{"compound": "film of YTe on AlN(000-1)", "method": "ML-DFT (r2SCAN)", "interfacial energy γ [J m-2]": 1.31}
{"compound": "film of Ir on c-BN(001)", "method": "ML-DFT (r2SCAN)", "interfacial energy γ [J m-2]": 4.61}
{"compound": "Ca on AlN(000-1)", "method": "ML-DFT (r2SCAN)", "interfacial energy γ [J m-2]": 1.12}
{"compound": "film of RhSn on ZnO(000-1)", "method": "ML-DFT (r2SCAN)", "interfacial energy γ [J m-2]": 1.28}
{"compound": "film of Li on CdS(10-10)", "method": "ML-DFT (r2SCAN)", "interfacial energy γ [J m-2]": -4.43}
{"compound": "film of PtSn2 on BAs(110)", "method": "ML-DFT (r2SCAN)", "interfacial energy γ [J m-2]": 1.25}
{"compound": "film of Ru2Si on InAlP2(001)", "method": "ML-DFT (r2SCAN)", "interfacial energy γ [J m-2]": 0.73}
{"compound": "film of Ni2Ge on β-Ga2O3(-201)", "method": "ML-DFT (r2SCAN)", "interfacial energy γ [J m-2]": 1.55}
{"compound": "film of Ca2N on Ge(110)", "method": "ML-DFT (r2SCAN)", "interfacial energy γ [J m-2]": -0.07}
{"compound": "film of TaC on diamond(001)", "method": "ML-DFT (r2SCAN)", "interfacial energy γ [J m-2]": 4.77}
{"compound": "TaV2 on Ge(110)", "method": "ML-DFT (r2SCAN)", "interfacial energy γ [J m-2]": 0.31}
{"compound": "TiPt3 on Si(110)", "method": "ML-DFT (r2SCAN)", "interfacial energy γ [J m-2]": -0.09}
{"compound": "film of Nb3Ir on Si(001)", "method": "ML-DFT (r2SCAN)", "interfacial energy γ [J m-2]": 0.46}
{"compound": "film of Na on GaP(001)", "method": "ML-DFT (r2SCAN)", "interfacial energy γ [J m-2]": -0.19}
{"compound": "TiAl2 on 4H-SiC(0001)", "method": "ML-DFT (r2SCAN)", "interfacial energy γ [J m-2]": 1.57}
{"compound": "film of LaSn3 on 6H-SiC(0001)", "method": "ML-DFT (r2SCAN)", "interfacial energy γ [J m-2]": 1.44}
{"compound": "film of Ti2Ga on CdTe(110)", "method": "ML-DFT (r2SCAN)", "interfacial energy γ [J m-2]": 0.69}
{"compound": "film of YSn3 on AlGaSb2(110)", "method": "ML-DFT (r2SCAN)", "interfacial energy γ [J m-2]": 0.17}
{"compound": "film of ErAs on SiGe(110)", "method": "ML-DFT (r2SCAN)", "interfacial energy γ [J m-2]": 1.06}
{"compound": "Hf2Au on GaP(110)", "method": "ML-DFT (r2SCAN)", "interfacial energy γ [J m-2]": 0.16}
{"compound": "film of CrSi on Si(111), with interfacial H", "method": "ML-DFT (r2SCAN)", "interfacial energy γ [J m-2]": 1.29}
{"compound": "film of NbGa3 on Ge(001)", "method": "ML-DFT (r2SCAN)", "interfacial energy γ [J m-2]": 1.09}
{"compound": "film of MoN on Si(001), with interfacial Sb", "method": "ML-DFT (r2SCAN)", "interfacial energy γ [J m-2]": -2.36}
{"compound": "film of Pd3B on O-terminated diamond(001)", "method": "ML-DFT (r2SCAN)", "interfacial energy γ [J m-2]": -0.81}
{"compound": "PdPb2 on CdS(0001)", "method": "ML-DFT (r2SCAN)", "interfacial energy γ [J m-2]": 0.35}
{"compound": "RhTe on CdS(0001)", "method": "ML-DFT (r2SCAN)", "interfacial energy γ [J m-2]": 0.48}
{"compound": "film of NiSi on H-terminated diamond(001)", "method": "ML-DFT (r2SCAN)", "interfacial energy γ [J m-2]": 2.01}
{"compound": "Nb3Ga2 on Si(110), with segregated Y", "method": "ML-DFT (r2SCAN)", "interfacial energy γ [J m-2]": 0.34}
{"compound": "film of PtGa2 on Si(001), with interfacial Y", "method": "ML-DFT (r2SCAN)", "interfacial energy γ [J m-2]": 0.34}
{"compound": "TaB2 on Ga2AsSb(110)", "method": "ML-DFT (r2SCAN)", "interfacial energy γ [J m-2]": 1.26}
{"compound": "film of NiZn on Si(110)", "method": "ML-DFT (r2SCAN)", "interfacial energy γ [J m-2]": 0.16}
{"compound": "Ni2B on AlGaN2(10-10)", "method": "ML-DFT (r2SCAN)", "interfacial energy γ [J m-2]": 2.01}